Estimates, from a fitted model

For each compound: ML-estimated high-frequency dielectric constant; ML-estimated fundamental gap [eV]
SiPdS3 is 6.6 2.0
NaTaP2O8 is 2.88 4.5
MnBi0.13Sb1.87Te4 is 30.2 0.17
Al2La2O6P2Zn3 is 5.7 2.3
Y0.84VBi0.16O4 is 4.18 3.2
CrOF is 3.83 3.2
Zn0.9Mg0.1F2 is 2.18 8.1
Cu1.67CdIn1.33Se4 is 7.8 1.2
selenium hexafluoride (Pnma) is 1.92 6.9
CsPb2ICl4 is 4.27 3.8
copper(I) fluoride (F-43m) is 3.46 2.5
Gd2BaO4 is 4.20 4.9
Fe0.81Cu0.19Cr2O4 is 5.3 2.3
Be0.7Cd0.3Se is 5.8 3.5
Ca3CoGe4O12 is 3.08 3.4
KZnCl3 is 2.68 6.0
SnS0.6Se0.4 (Pnma) is 14.5 1.0
CsCl0.96O0.04 is 2.46 6.9
Sm4Te4O11 (Pbam) is 4.65 3.2
SiS2O4 is 3.04 4.7
CaV3PtF21 is 2.46 2.8
Li3Nb3Ge6N14 is 6.0 2.9
Co4P12Se is 18.4 0.37
Sr2ZnSi2S7 is 4.55 4.1